Machine-learning estimates, not calculations

Crystal  Theory  Remark  Work of separation [J/m²]
P63/mmc Cr2AlC(0001) on Fm-3m NaCl(100)  ML-estimated r²SCAN+rVV10  this method failed a lab check: work of separation  0.4